Estimated by a model fitted to DFT

crystal, theory, remark, work of separation W_sep [J/m2]
I4/mmm TiGa3(001) on I-42d CuInSe2(103), ML-r²SCAN+rVV10, this method failed a lab check: work of separation, 1.69
tetragonal Y2BiO2(103) on a cubic MgAu(110) substrate, ML-r²SCAN+rVV10, -, 1.18